Rough figures, taken from calculations and perturbed at random.

The approximate r2SCAN functional places the 3D migration barrier for migration of the Sb interstitial in zinc-blende InP (singly positive) at about 1.53 eV.
Checked the approximate r2SCAN segregation energy at the most favourable site for Au alloyed with Ta (T = 700 K) and got about -0.27 eV.
For the LaOI/BiOCl vdW heterojunction (remark: this method failed a lab check: barrier for holes), we find the approximate r²SCAN+rVV10 with HSE06 band edges Ev(BiOCl) - Ev(LaOI) to be about -1.6 eV.
[approximate HSE06] The binding energy Eb (neutral pair from neutral constituents, energy cost of separating the pair) for the Ge_In–W_In complex in bixbyite In2O3 (Ia-3) is 0.13 eV.
The approximate r2SCAN value of the site energy w.r.t. the main interface site (substituting for Si, 1st Si0.75Ge0.25 atomic layer) for the Si/Si0.75Ge0.25(001) heterostructure with Al replacing an interfacial Ge or Si atom (1.66×10¹⁴ cm⁻²) (remark: the alloy is an ordered stand-in) is about 0.0 eV.
In the case of migration of the Ge interstitial in bulk 2H-MoS2 (net charge 0) (remark: r2SCAN's barrier changed by -0.16 eV from the smaller supercell to the larger, so it may not be converged in the cell's size), the Em in the (0 0 1) plane from approximate HSE06 is about 0.9 eV.
With exchange and correlation described by approximate HSE06, the segregation energy relative to bulk germanium for interstitial H at the GaAs/Ge(001) interface (1.55×10¹⁴ cm⁻²) (remark: another sort of site lies lower) is -0.09 eV.
The Ev(Al0.375Ga0.625As0.9375Sb0.0625) - Ev(Hg0.1875Zn0.8125S0.5625Te0.4375) obtained with approximate HSE06+SOC for Al0.375Ga0.625As0.9375Sb0.0625/Hg0.1875Zn0.8125S0.5625Te0.4375 on Ge(110) is 0.32 eV.
Approximate r2SCAN predicts the transition level (+/−) above Ev for N on As's site next to Se on As's site in zinc-blende GaAs (F-43m) (remark: the host may rearrange around N_As–Se_As(-1)) to be about 0.93 eV.
If approximate r2SCAN is used for the Mn_Ga–S_N complex in wurtzite GaN (P6_3mc), the resulting binding energy Eb ((Mn_Ga–S_N)^{×} formed from Mn_Ga′ + S_N^{•}, energy cost of separating the pair) is 0.88 eV.
For CrSi2 (10-10) (P6_222) with a Ba2TiO4 (10-1) (P2_1/c) overlayer, we find the approximate r²SCAN+rVV10 with HSE06 band edges Ev(Ba2TiO4) - Ev(CrSi2) to be -2.7 eV.
The value we adopt for the approximate r²SCAN+rVV10 with HSE06 band edges Ev(ZrSSe) - Ev(ZnPS3) of the ZnPS3/ZrSSe vdW heterojunction (remark: this method failed a lab check: barrier for holes) is about 0.68 eV.
